the CaB2O4(001) (Pbcn)/C(100) (Fd-3m) interface was studied in ML-r2SCAN+rVV10 (remark: this method failed a lab check), where its interfacial work of separation equals 0.9 J/m^2.
the La2O3(110) (Ia-3)/Ge(100) (Fd-3m) interface, coincidence cell 4 was studied in ML-r2SCAN+rVV10 (remark: this method failed a lab check), where its interfacial work of separation equals 1.3 J/m^2.
Within ML-r2SCAN+rVV10, the PbTi3O7(001) (P21/m)/P(010) (Cmce) interface (remark: this method failed a lab check) is found to have an interfacial work of separation of 0.4 J/m^2.
Pm-3m TmTl(100) on C2/c Nb2O5(100) was studied in ML-r2SCAN+rVV10 (remark: this method failed a lab check), where its interfacial work of separation equals 4.5 J/m^2.
Within ML-r2SCAN+rVV10, Fm-3m NaF(100) on Im-3m Ta(110) (remark: this method failed a lab check) is found to have an interfacial work of separation of 0.7 J/m^2.
Within ML-r2SCAN+rVV10, the NaO(10-10) (P-62m)/Li2O(111) (Fm-3m) interface (remark: this method failed a lab check) is found to have an interfacial work of separation of 0.9 J/m^2.
Within ML-r2SCAN+rVV10, the Ag2SiS3(001) (P21/c)/BaSnO3(110) (Pm-3m) interface, coincidence cell 2 (remark: this method failed a lab check) is found to have an interfacial work of separation of 0.7 J/m^2.
the TaSb2(20-1) (C2/m)/LaMg(110) (Pm-3m) interface was studied in ML-r2SCAN+rVV10 (remark: this method failed a lab check), where its interfacial work of separation equals 2.1 J/m^2.
Within ML-r2SCAN+rVV10, the Cr2AlC(0001) (P63/mmc)/GaN(110) (F-43m) interface (remark: this method failed a lab check) is found to have an interfacial work of separation of 3.4 J/m^2.
Fm-3m Co(111) on P-4m2 AlInP2(001) [zincblende (100)], fit 2 was studied in ML-r2SCAN+rVV10 (remark: this method failed a lab check), where its interfacial work of separation equals 2.1 J/m^2.
the Hf2N2S(0001) (P-3m1)/BeTe(110) (F-43m) interface was studied in ML-r2SCAN+rVV10 (remark: this method failed a lab check), where its interfacial work of separation equals 0.6 J/m^2.
Within ML-r2SCAN+rVV10, the YP(100) (Fm-3m)/La2SiO5(010) (P21/c) interface, coincidence cell 4 (remark: this method failed a lab check) is found to have an interfacial work of separation of 0.9 J/m^2.
the IrGe(001) (Pnma)/BaTiO3(100) (P4mm) interface, coincidence cell 3 was studied in ML-r2SCAN+rVV10 (remark: this method failed a lab check), where its interfacial work of separation equals 1.3 J/m^2.
Within ML-r2SCAN+rVV10, the ZrTe3(001) (P21/m)/LaSe(100) (Fm-3m) interface (remark: this method failed a lab check) is found to have an interfacial work of separation of 1.3 J/m^2.
Within ML-r2SCAN+rVV10, the MoP(10-10) (P-6m2)/Ta3B2(100) (P4/mbm) interface (remark: this method failed a lab check) is found to have an interfacial work of separation of 4.6 J/m^2.
P41212 TeO2(101) on P21 HfZrO4(001) [ferroelectric hafnia (100)] was studied in ML-r2SCAN+rVV10 (remark: this method failed a lab check), where its interfacial work of separation equals 1.1 J/m^2.
Within ML-r2SCAN+rVV10, the CdCl2(0001) (R-3m)/Ag2SeO4(011) (Fddd) interface (remark: this method failed a lab check) is found to have an interfacial work of separation of 0.3 J/m^2.
F-43m BeTe(110) on I4/mmm Ba2ZrO4(110) was studied in ML-r2SCAN+rVV10 (remark: this method failed a lab check), where its interfacial work of separation equals 1.3 J/m^2.
Within ML-r2SCAN+rVV10, the Sr3SnO(110) (Pm-3m)/RbLuO2(0001) (R-3m) interface (remark: this method failed a lab check) is found to have an interfacial work of separation of 0.5 J/m^2.
Within ML-r2SCAN+rVV10, R-3m Sb2Te3(0001) on I-4 Cu2ZnSnS4(100) (remark: this method failed a lab check) is found to have an interfacial work of separation of 0.2 J/m^2.
Within ML-r2SCAN+rVV10, the Al(111) (Fm-3m)/NdZn(110) (Pm-3m) interface (remark: this method failed a lab check) is found to have an interfacial work of separation of 2.1 J/m^2.
Within ML-r2SCAN+rVV10, Cmc21 Zn2PN3(100) on P63mc AlN(11-20) (remark: this method failed a lab check) is found to have an interfacial work of separation of 4.1 J/m^2.
Within ML-r2SCAN+rVV10, P4/mmm MnAl(201) on Fm-3m TaN(100) (remark: this method failed a lab check) is found to have an interfacial work of separation of 2.4 J/m^2.
Within ML-r2SCAN+rVV10, the MoS2(0001) (P63/mmc)/YScO3(001) (Pnma) interface (remark: this method failed a lab check) is found to have an interfacial work of separation of 0.4 J/m^2.